Estimates for ideal, clean interfaces

At the surrogate r2SCAN+rVV10 level, ThCl₄(100) on K₂SO₄(001) shows a work of separation of 0.18 J/m².
According to surrogate r2SCAN+rVV10, C2/c BiO2(100) on F-43m ZnS(100) has a work of separation of 1.42 J/m².